Machine-learning estimates, not calculations

the NdCd(111)/ZrRu(110) interface was studied in ML-r2SCAN+rVV10, where its work of separation equals 2.8 J/m². Within ML-r2SCAN+rVV10, Pb(111) on V2C(111) (ζ-Fe2N structure) (remark: this method has passed no lab check, and failed one on pairs that react) is found to have a work of separation of 2.05 J/m². Within ML-r2SCAN+rVV10, the TiB$_{2}$(10$\bar{1}$2)/YCu$_{5}$(10$\bar{1}$0) interface is found to have a work of separation of 3.19 J/m². Within ML-r2SCAN+rVV10, the Rh$_{2}$P(100)/CuS(0001) interface is found to have a work of separation of 2.61 J/m². the MnAs(10$\bar{1}$1)/Si(111) interface was studied in ML-r2SCAN+rVV10 (remark: this method failed a lab check: work of separation), where its work of separation equals 2.19 J/m². the IrSi(011)/Cd(0001) interface was studied in ML-r2SCAN+rVV10 (remark: this method has passed no lab check, and failed one on pairs that react), where its work of separation equals 1.71 J/m². Within ML-r2SCAN+rVV10, the WSi$_{2}$(001)/CuPd(110) interface (remark: this method has passed no lab check, and failed one on pairs that react) is found to have a work of separation of 4.02 J/m². Within ML-r2SCAN+rVV10, the InSbS$_{3}$(001)/Cu$_{2}$MgSiS$_{4}$(010) interface is found to have a work of separation of 0.25 J/m². Within ML-r2SCAN+rVV10, the Nb$_{3}$Ge(110)/KBiS$_{2}$(10$\bar{1}$4) interface (remark: this method failed a lab check: work of separation) is found to have a work of separation of 2.6 J/m². Within ML-r2SCAN+rVV10, the Cu(110)/BaCeO$_{3}$(001) interface (remark: this method failed a lab check: work of separation) is found to have a work of separation of 1.55 J/m². Within ML-r2SCAN+rVV10, the Ca(110)/InGaO$_{3}$(11$\bar{2}$0) interface (remark: this method failed a lab check: work of separation) is found to have a work of separation of 2.88 J/m². the TaB(001)/Pt$_{2}$Si(101) interface was studied in ML-r2SCAN+rVV10, where its work of separation equals 3.57 J/m². the Pt$_{3}$Ge(101)/MnAl(201) interface was studied in ML-r2SCAN+rVV10, where its work of separation equals 3.76 J/m². Within ML-r2SCAN+rVV10, the CrSb(10$\bar{1}$0)/CdGeAs$_{2}$(110) interface (remark: this method failed a lab check: work of separation) is found to have a work of separation of 1.32 J/m². Pm-3m TaIr3(100) on I-4 Zr3Te(100) was studied in ML-r2SCAN+rVV10, where its work of separation equals 4.52 J/m². the Pt$_{5}$Se$_{4}$(001)/AlF$_{3}$(10$\bar{1}$4) interface was studied in ML-r2SCAN+rVV10 (remark: this method failed a lab check: work of separation), where its work of separation equals 0.46 J/m². Within ML-r2SCAN+rVV10, the TiSi(210)/Li(110) interface is found to have a work of separation of 1.71 J/m². Within ML-r2SCAN+rVV10, the CaMoO$_{4}$(001)/ZnTiO$_{3}$(10$\bar{1}$4) interface is found to have a work of separation of 0.82 J/m². Within ML-r2SCAN+rVV10, the VSi$_{2}$(11$\bar{2}$1)/Zr(0001) interface (remark: this method has passed no lab check, and failed one on pairs that react) is found to have a work of separation of 4.06 J/m². Within ML-r2SCAN+rVV10, the hexagonal NbN(10$\bar{1}$0)/TiSb$_{2}$(101) interface is found to have a work of separation of 1.33 J/m². the hexagonal Co(10$\bar{1}$0)/LaTe(100) interface was studied in ML-r2SCAN+rVV10, where its work of separation equals 2.06 J/m². Within ML-r2SCAN+rVV10, the NbC(001)/Na(110) interface (remark: this method has passed no lab check, and failed one on pairs that react) is found to have a work of separation of 0.93 J/m². Within ML-r2SCAN+rVV10, the GaN(10$\bar{1}$0)/Pd(001) interface (remark: this method failed its lab check) is found to have a work of separation of 2.6 J/m². Within ML-r2SCAN+rVV10, I4/mmm Ba2SnO4(001) on I4/mmm Sr4P2O(001) is found to have a work of separation of 0.84 J/m². Within ML-r2SCAN+rVV10, the Ni$_{3}$Si(110)/KLaTe$_{2}$(11$\bar{2}$0) interface (remark: this method failed a lab check: work of separation) is found to have a work of separation of 1.97 J/m². Within ML-r2SCAN+rVV10, the MnPt(101)/SnS$_{2}$(0001) interface (remark: this method failed a lab check: work of separation) is found to have a work of separation of 1.44 J/m². Within ML-r2SCAN+rVV10, the Ag$_{2}$F(10$\bar{1}$0)/PdAs$_{2}$(110) interface is found to have a work of separation of 1.2 J/m². Within ML-r2SCAN+rVV10, Pm-3m NdB6(111) on P-6m2 MoP(0001) is found to have a work of separation of 3.61 J/m². Within ML-r2SCAN+rVV10, P63/mmc Dy(0001) on P3121 GeO2(10-10) (remark: this method failed a lab check: work of separation) is found to have a work of separation of 4.32 J/m². the W$_{2}$B(001)/Ni$_{3}$Sn$_{4}$(001) interface was studied in ML-r2SCAN+rVV10, where its work of separation equals 4.08 J/m². the YAlO$_{3}$(010)/Ir(001) interface was studied in ML-r2SCAN+rVV10 (remark: this method failed a lab check: a work of adhesion's change between two substrates), where its work of separation equals 2.35 J/m². Within ML-r2SCAN+rVV10, Fm-3m Ag(111) on F-43m InAs(110) (remark: this method failed a lab check: work of separation) is found to have a work of separation of 1.11 J/m².